Approximate values from a learned model for real and hypothetical materials (not first-principles results):

V2C/InAlAs2 (110) Schottky junction
functional: ML-r2SCAN with HSE06 band edges
remark: this method failed a lab check
electron barrier height: 0.39 eV

ZrC/CdTe (110) Schottky junction
functional: ML-r2SCAN with HSE06 band edges
remark: this method failed a lab check
electron barrier height: 0.11 eV

Ti3Ir/AlGaSb2 (001) Schottky junction
functional: ML-r2SCAN with HSE06 band edges
remark: this method failed a lab check
electron barrier height: 0.50 eV

AuSn on GaN(0001)
functional: ML-r2SCAN with HSE06 band edges
remark: this method failed a lab check
electron barrier height: 0.96 eV

Sc3Si5/InGaAs2 (110) Schottky junction
functional: ML-r2SCAN with HSE06 band edges
remark: this method failed a lab check
electron barrier height: -0.22 eV

Pt3Si/AlGaN2 (000-1) Schottky junction
functional: ML-r2SCAN with HSE06 band edges
remark: this method failed a lab check
electron barrier height: 2.03 eV

SrGe on GaN(10-10)
functional: ML-r2SCAN with HSE06 band edges
remark: this method failed a lab check
electron barrier height: 0.85 eV

Zr5Pb3/InP (110) Schottky junction
functional: ML-r2SCAN with HSE06 band edges
remark: this method failed a lab check
electron barrier height: 0.26 eV